# A fitted model's guesses for materials that may not exist (not simulated directly)

- Hf2La (space group C2/c, #15): ML-r2SCAN bulk modulus K 64 GPa